ML-r2SCAN gives AlRu<sub>2</sub>Y (space group I4/mmm, tetragonal) a lowest plasma frequency of 4.1 eV.
ML-r2SCAN predicts that IrMnO<sub>4</sub> (space group I4<sub>1</sub>md, tetragonal) has a lowest plasma frequency of 1.5 eV.
ML-r2SCAN gives PdSrGe<sub>2</sub>P (space group P2/m, monoclinic) a lowest plasma frequency of 2.2 eV.
ML-r2SCAN predicts that Y<sub>4</sub>TeSe<sub>2</sub>S (space group P2/m, monoclinic) has a lowest plasma frequency of 2.2 eV.
ML-r2SCAN gives ordered CaMg<sub>0.25</sub>Zn<sub>0.75</sub> (space group R-3m, rhombohedral) a lowest plasma frequency of 5.2 eV.
ML-r2SCAN predicts that PtLu<sub>4</sub>YC<sub>2</sub> (space group P6<sub>3</sub>mc, hexagonal) has a lowest plasma frequency of 1.1 eV.
ML-r2SCAN gives Al<sub>2</sub>Pd<sub>8</sub>Ni (space group I4<sub>1</sub>/amd, tetragonal) a lowest plasma frequency of 3.0 eV.
ML-r2SCAN gives Mg3IrAl3Ge2 (space group P-62m) a lowest plasma frequency of 4.6 eV.